Learned estimates of DFT results:

ML-HSE06 + spin-orbit coupling gives the interface of Si0.6875Sn0.3125 with Si0.59375Ge0.40625, (001) orientation, at the in-plane lattice constant of Si0.28125Ge0.71875 (remark: this method failed a lab check) a hole barrier from the first layer into the second of 0.22 eV.
ML-r2SCAN meta-GGA gives Y2ScIn2 (Immm) a plasma frequency of 2.47 eV.
an ML model of a dielectric-dependent hybrid + spin-orbit coupling gives K0.5Ag0.5Ta0.5Nb0.5O3/LaGa0.5Sc0.5O3 on GdScO3(001) (remark: this method failed a lab check) an electron barrier from the first layer into the second of 3.22 eV.
ML-r2SCAN+rVV10 with HSE06 band edges predicts that 1L molybdenum ditelluride/silver(100) (remark: this method failed a lab check) has an electron barrier of 0.47 eV.
ML-r2SCAN meta-GGA predicts that KBaFeWO6 (R3, no. 146) has an estimated band gap of 1.69 eV.
ML-r2SCAN+rVV10 gives BL ZnSb2Te4 (remark: this method failed a lab check) a work of separation of 0.319 J/m².
ML-r2SCAN meta-GGA predicts that Y4CuSb2S (P2/m, no. 10) has a formation energy of -1.27 eV/atom.
ML-HSE06 hybrid DFT predicts that Te vacancy in Ag4TeSe5 (P1) (remark: further charges may be stable) has a transition level above valence band (+1/0) of 0.34 eV.
ML-r2SCAN meta-GGA gives SmPt2B2C (Pmmn, no. 59) (remark: 4f levels left out) an estimated band gap of 0.00 eV.
ML-r2SCAN+rVV10 predicts that a cubic indium arsenide (110)/cubic indium oxide (110) stack (remark: this method failed a lab check) has a work of separation of 0.97 J/m².
ML-HSE06 + spin-orbit coupling predicts that In0.6875Al0.3125P/Si on InAs(001) (remark: this method failed a lab check) has a hole barrier from the first layer into the second of -0.48 eV.
ML-r2SCAN+rVV10 with HSE06 band edges predicts that copper(111) on top of TiO2-terminated barium titanate (001) (cubic perovskite structure) has an electron barrier of 0.00 eV.